Learned estimates of DFT results for possibly hypothetical materials (not simulated directly):

Formula  Symmetry  Theory  Result
N8Re2Zn5  P-42m  ML-HSE06  optical permittivity ε_opt 6.06
CaI2  P3m1  ML-HSE06  optical permittivity ε_opt 3.49
Na2O11Si4Zr  C2/c  ML-r²SCAN  electronic contribution to the dielectric constant from r2SCAN 2.69
C9GeSi8  P3m1  ML-r2SCAN and r2SCAN+rVV10  optical permittivity ε_opt 6.67